Estimates for ideal, clean interfaces

{"compound": "dysprosium(10-10) grown on nickel antimonide (0001)", "method": "ML-r2SCAN+rVV10", "ideal work of separation (W_sep) [J/m2]": 3.43}